About these data: all values are estimated by a machine-learned model of the named method and are neither calculated nor measured. Some random noise has been added.

With exchange and correlation described by estimated r2SCAN+rVV10, the work of separation (relaxed, with the impurity staying on whichever surface gives the lower energy) for a film of Pd(001) on rutile-type TiO2(110) with 2.6e14 B atoms per square centimetre at the interface (remark: this method failed a lab check: a work of adhesion's change between two substrates) is 1.3 J/m².
Within the estimated r2SCAN approximation, the dopant segregation energy for the Pt_i defect placed at the Hf5Ge3-on-Si(111) interface (remark: an idealized interface) takes the value about -3.1 eV.
Estimated HSE06 sequential binding energy (energy with which the preformed neutral cluster holds one further neutral interstitial) for the complex formed when the Ta interstitial joins a single NV defect in germanium: 4.7 eV.
For a single La atom replacing Ti next to Be on the Ti sublattice in SrTiO3 (I4/mcm), estimated HSE06 gives the complex binding energy (sum of the two neutral formation energies minus that of the neutral pair) as about -0.1 eV.
